A fitted model's guesses for real and hypothetical materials (not calculations):

[ML-optB86b-vdW] Ba3Al2P4 (space group P4/mnc, no. 128): predicted bandgap = 0.97 eV